Machine-learning estimates, not calculations

At the estimated HSE06 hybrid DFT level, Ba migration by the interstitial mechanism in GaN [P63mc] (wurtzite, charge +2) shows a migration barrier of 1.15 eV.